{"compound": "In0.5625Al0.3125Ga0.125As/In0.1875Al0.8125As on InP(001)", "method": "ML-HSE06 with spin–orbit coupling", "remark": "this method failed a lab check", "valence band offset E_v(In₀.₅₆₂₅Al₀.₃₁₂₅Ga₀.₁₂₅As) − E_v(In₀.₁₈₇₅Al₀.₈₁₂₅As) [eV]": 0.18}
{"compound": "Al₀.₅Ga₀.₅As₀.₈₁₂₅Sb₀.₁₈₇₅–GaAs₁₋ₓPₓ (x = 0.75) heterointerface, coherently strained to (001)-oriented GaAs", "method": "ML-HSE06 with spin–orbit coupling", "remark": "this method failed a lab check", "valence band offset E_v(Al₀.₅Ga₀.₅As₀.₈₁₂₅Sb₀.₁₈₇₅) − E_v(GaAs₀.₂₅P₀.₇₅) [eV]": 0.26}
{"compound": "In0.875Al0.125As/InAs0.5Sb0.5 on InP(001)", "method": "ML-HSE06 with spin–orbit coupling", "remark": "this method failed a lab check", "valence band offset E_v(In₀.₈₇₅Al₀.₁₂₅As) − E_v(InAs₀.₅Sb₀.₅) [eV]": -0.69}
{"compound": "ZnS0.5625Te0.4375/Hg0.3125Mg0.6875S on In0.1875Al0.8125P(001)", "method": "ML-HSE06 with spin–orbit coupling", "remark": "this method failed a lab check", "valence band offset E_v(ZnS₀.₅₆₂₅Te₀.₄₃₇₅) − E_v(Hg₀.₃₁₂₅Mg₀.₆₈₇₅S) [eV]": 1.31}
{"compound": "GaAs0.375Sb0.625/In0.75Ga0.25As0.375Sb0.625 on InP(001)", "method": "ML-HSE06 with spin–orbit coupling", "remark": "this method failed a lab check", "valence band offset E_v(GaAs₀.₃₇₅Sb₀.₆₂₅) − E_v(In₀.₇₅Ga₀.₂₅As₀.₃₇₅Sb₀.₆₂₅) [eV]": -0.27}
{"compound": "Zn0.4375Cd0.5625Se/MgS0.9375Te0.0625 on GaAs0.6875P0.3125(110)", "method": "ML-HSE06 with spin–orbit coupling", "remark": "this method failed a lab check", "valence band offset E_v(Zn₀.₄₃₇₅Cd₀.₅₆₂₅Se) − E_v(MgS₀.₉₃₇₅Te₀.₀₆₂₅) [eV]": 1.00}
{"compound": "InP/Zn0.5Cd0.5S on Si0.75Ge0.25(001)", "method": "ML-HSE06 with spin–orbit coupling", "remark": "this method failed a lab check", "valence band offset E_v(InP) − E_v(Zn₀.₅Cd₀.₅S) [eV]": 1.20}
{"compound": "In0.5Al0.4375Ga0.0625P/In0.9375Al0.0625P on GaAs(001)", "method": "ML-HSE06 with spin–orbit coupling", "remark": "this method failed a lab check", "valence band offset E_v(In₀.₅Al₀.₄₃₇₅Ga₀.₀₆₂₅P) − E_v(In₀.₉₃₇₅Al₀.₀₆₂₅P) [eV]": -0.36}
{"compound": "In₀.₁₂₅Al₀.₅Ga₀.₃₇₅As–InAs₁₋ₓPₓ (x = 0.9375) heterointerface, coherently strained to (001)-oriented InP", "method": "ML-HSE06 with spin–orbit coupling", "remark": "this method failed a lab check", "valence band offset E_v(In₀.₁₂₅Al₀.₅Ga₀.₃₇₅As) − E_v(InAs₀.₀₆₂₅P₀.₉₃₇₅) [eV]": 0.27}
{"compound": "In₀.₄₃₇₅Ga₀.₅₆₂₅As₀.₁₂₅P₀.₈₇₅–In₀.₀₆₂₅Al₀.₂₅Ga₀.₆₈₇₅As₀.₄₃₇₅Sb₀.₅₆₂₅ heterointerface, coherently strained to (001)-oriented In₀.₃₁₂₅Al₀.₆₈₇₅P", "method": "ML-HSE06 with spin–orbit coupling", "remark": "this method failed a lab check", "valence band offset E_v(In₀.₄₃₇₅Ga₀.₅₆₂₅As₀.₁₂₅P₀.₈₇₅) − E_v(In₀.₀₆₂₅Al₀.₂₅Ga₀.₆₈₇₅As₀.₄₃₇₅Sb₀.₅₆₂₅) [eV]": -1.05}
{"compound": "GaAs0.25Sb0.75/In0.5Ga0.5As0.8125P0.1875 on AlAs0.8125P0.1875(001)", "method": "ML-HSE06 with spin–orbit coupling", "remark": "this method failed a lab check", "valence band offset E_v(GaAs₀.₂₅Sb₀.₇₅) − E_v(In₀.₅Ga₀.₅As₀.₈₁₂₅P₀.₁₈₇₅) [eV]": 0.84}
{"compound": "Hg₀.₃₇₅Cd₀.₆₂₅S₀.₀₆₂₅Se₀.₉₃₇₅–aluminum arsenide heterointerface, coherently strained to (110)-oriented Ge", "method": "ML-HSE06 with spin–orbit coupling", "remark": "this method failed a lab check", "valence band offset E_v(Hg₀.₃₇₅Cd₀.₆₂₅S₀.₀₆₂₅Se₀.₉₃₇₅) − E_v(AlAs) [eV]": 0.20}